Estimates for ideal, clean interfaces

ML-r2SCAN+rVV10 run on trigonal Sc2C(01-11)/TiSi2(010) (Cmcm) junction finished: work of separation = 2.68 J/m²